Estimates for ideal, clean interfaces

Within ML-estimated r2SCAN+rVV10, TlCl(110) (Pm-3m) deposited on AlP(110) (F-43m) is found to have a work of separation of 0.92 J/m².
Ta3AlC2(0001) (P63/mmc) deposited on KF(100) (Fm-3m) was studied in ML-estimated r2SCAN+rVV10 (remark: this method failed a lab check: work of separation), where its work of separation equals 0.42 J/m².
Ti3Al(10-10) (P63/mmc) deposited on SnTe(100) (Fm-3m) was studied in ML-estimated r2SCAN+rVV10 (remark: this method failed a lab check: work of separation), where its work of separation equals 2.38 J/m².
Within ML-estimated r2SCAN+rVV10, Zn(0001)/MgCO3(10−14) (calcite type) (remark: this method failed a lab check: a work of adhesion's change between two substrates) is found to have a work of separation of 0.34 J/m².